Estimates for ideal, clean interfaces

{"compound": "film of NbAs₂ (201̄) on Nd₂O₃ (0001)", "method": "ML-estimated r2SCAN+rVV10", "remark": "this method failed a lab check: work of separation", "work of separation per unit area [J/m^2]": 1.1}
{"compound": "film of Hf (101̄1) on ZrIr₃ (100)", "method": "ML-estimated r2SCAN+rVV10", "work of separation per unit area [J/m^2]": 6.62}